Machine-learning estimates, not calculations

Task: estimate the ML-estimated r2SCAN+rVV10 result for a P-6m2 NbN(10-10)/P6/mmm YGa<sub>2</sub>(0001) stack.
Answer: work of separation 3.09 J/m²

Task: estimate the ML-estimated r2SCAN+rVV10 result for Pm-3m ScAl3(100) on Cmcm CaAg(010).
Answer: work of separation 1.58 J/m²

Task: estimate the ML-estimated r2SCAN+rVV10 result for Sn(100) in contact with CaCO<sub>3</sub>(10−14) (remark: this method failed a lab check: a work of adhesion's change between two substrates).
Answer: work of separation 0.35 J/m²

Q: What does ML-estimated r2SCAN+rVV10 give for an I4<sub>1</sub>/amd YSi<sub>2</sub>(001)/R-3m NaRhO<sub>2</sub>(10-14) stack (remark: this method failed a lab check: work of separation)?
A: The work of separation is 1.92 J/m².

Task: estimate the ML-estimated r2SCAN+rVV10 result for a P-3m1 Ho<sub>2</sub>O<sub>2</sub>Se(01-11)/P-3m1 HfSe<sub>2</sub>(0001) stack.
Answer: work of separation 0.33 J/m²

Task: estimate the ML-estimated r2SCAN+rVV10 result for P-421c Pd4S(110) on Pm-3m NdHg(110).
Answer: work of separation 3.26 J/m²

Q: What does ML-estimated r2SCAN+rVV10 give for an I4/mmm Ca<sub>4</sub>As<sub>2</sub>O(101)/P-3m1 SrMg<sub>2</sub>As<sub>2</sub>(0001) stack?
A: The work of separation is 1.08 J/m².

Task: estimate the ML-estimated r2SCAN+rVV10 result for a Pnma Pt<sub>2</sub>Ge<sub>3</sub>(100)/I4<sub>1</sub>/amd ZrSiO<sub>4</sub>(100) stack (remark: this method failed a lab check: work of separation).
Answer: work of separation 0.97 J/m²

Task: estimate the ML-estimated r2SCAN+rVV10 result for P6/mmm ThIr5(11-21) on P63/mmc Ti2InN(0001).
Answer: work of separation 5.5 J/m²

Q: What does ML-estimated r2SCAN+rVV10 give for Pm-3m PrCd(110) on I4/mmm Pt2Si(101)?
A: The work of separation is 2.91 J/m².

Task: estimate the ML-estimated r2SCAN+rVV10 result for a Fm-3m Al(110)/P4/nmm LaCuOSe(102) stack (remark: this method failed a lab check: work of separation).
Answer: work of separation 1.2 J/m²

Task: estimate the ML-estimated r2SCAN+rVV10 result for Cu<sub>3</sub>Au(111) in contact with MgF<sub>2</sub>(110) (remark: this method failed a lab check: a work of adhesion's change between two substrates).
Answer: work of separation 0.53 J/m²